A fitted model's guesses for real and hypothetical materials

UMgAsN [R-3m]; ML-DFT (r2SCAN); formation energy -1.23 eV/atom
Ba3 Ho2 S4 Se8 Sn3 [P1, triclinic]; ML-DFT (r2SCAN); formation energy -1.54 eV/atom